Surrogate-model predictions

Crystal & Symmetry & System & Method & Remark & Transition level above valence band (-1/-2) [eV] \\
\hline
4H-SiC & P63mc & complex of B in place of one Si atom and substitutional Ga on the C sublattice & ML-estimated HSE06 & shallow levels aren't counted & 2.35 \\